{"formula": "SrCeCu₂O₄", "sg": "P4̄2₁m", "xc": "ML-r2SCAN+U", "hole effective mass mh* [mₑ]": 3.17}